Predictions of a model fitted to DFT for real and hypothetical materials

formula; functional; remark; work per unit area to separate the interface into two free surfaces [J m-2]
I23 Bi12GeO20(100)/Cm ScGa3N4(010) [wurtzite (11-20)] junction; ML-r2SCAN+rVV10; this method failed a lab check; 1.48